Machine-learning estimates, not calculations

ZrO2 in P42/nmc, mobile interstitial Mn in the +1 charge state, tetragonal by estimated r2SCAN -> migration barrier 1.98 eV
C, Se_i^+2, diamond-cubic by estimated r2SCAN -> long-range migration barrier 4.66 eV
Sc2O3 in Ia-3, diffusing Ca interstitials [+2], bixbyite by ML-estimated HSE06 -> energy barrier for diffusion (excluding formation) 1.84 eV
3C-SiC, mobile interstitial N, q = -2 by estimated r2SCAN -> long-range migration barrier 2.25 eV
GaAs, Cu(i)^+2, zinc-blende by ML-estimated r2SCAN -> long-range migration barrier 0.36 eV